Estimates for ideal, clean interfaces

ML-estimated r2SCAN+rVV10 predicts that Ni$_{3}$S$_{2}$(01$\bar{1}$2) with a Li(110) overlayer has an ideal work of separation (W$_{sep}$) of 2.1 J/m^2.
ML-estimated r2SCAN+rVV10 predicts that P63/mcm Ti5Si3(10-10) on Cmcm ZrSi(010) has an ideal work of separation (W$_{sep}$) of 3.4 J/m^2.
ML-estimated r2SCAN+rVV10 predicts that Li$_{2}$ZrF$_{6}$(10$\bar{1}$0) with a KI(110) overlayer has an ideal work of separation (W$_{sep}$) of 0.2 J/m^2.
ML-estimated r2SCAN+rVV10 predicts that TaB$_{2}$(0001) with a NbIr(100) overlayer has an ideal work of separation (W$_{sep}$) of 5.8 J/m^2.